Yes — the room-temperature ML-estimated band gap energy of Cu0.38Li0.62GaO2 is 3.0 eV. Yes — the room-temperature ML-estimated band gap energy of PbTc<sub>2</sub>RbI<sub>3</sub>Cl<sub>8</sub> is 1.8 eV. Yes — the room-temperature ML-estimated band gap energy of AgAuBaGeO₄ is 2.3 eV. Yes — the room-temperature ML-estimated characteristic Debye temperature of WCl<sub>3</sub> is 149 K. Yes — the room-temperature ML-estimated band gap energy of Ir<sub>1.8</sub>Pt<sub>0.2</sub>F<sub>6</sub> is 1.9 eV. Yes — the room-temperature ML-estimated volume per atom of Fe<sub>2</sub>Ca<sub>5</sub>N<sub>4</sub> is 18.10 Å³. Yes — the room-temperature ML-estimated volume per atom of ScLa<sub>3</sub>O<sub>6</sub> is 16.35 Å³. Yes — the room-temperature ML-estimated characteristic Debye temperature of LuIr<sub>0.25</sub>Pt<sub>0.75</sub> is 229 K. Yes — the room-temperature ML-estimated elastic constant c11 of CuBaH<sub>4</sub> is 71 GPa. Yes — the room-temperature ML-estimated band gap energy of Li3Gd3Sc4Se12 is 1.8 eV. Yes — the room-temperature ML-estimated static dielectric constant ε(0) of Pt<sub>2</sub>Pd<sub>9</sub>Mg<sub>3</sub>Sr<sub>8</sub>O<sub>24</sub> is 11.1. Yes — the room-temperature ML-estimated high-frequency dielectric constant of K4GdPt2F15 is 2.4. Yes — the room-temperature ML-estimated band gap energy of orthorhombic CsYS<sub>2</sub>O<sub>6</sub> (Pnma) is 7.8 eV. Yes — the room-temperature ML-estimated melting point of ZrSc is 1527 K. Yes — the room-temperature ML-estimated electrical resistivity of Ce<sub>0.95</sub>Co<sub>1.83</sub>Ge<sub>0.05</sub>Sb<sub>2</sub> is 160 μΩ cm. Yes — the room-temperature ML-estimated band gap energy of Ag<sub>2</sub>Hf<sub>0.5</sub>O<sub>4</sub>Sn<sub>0.5</sub>Zn is 2.3 eV.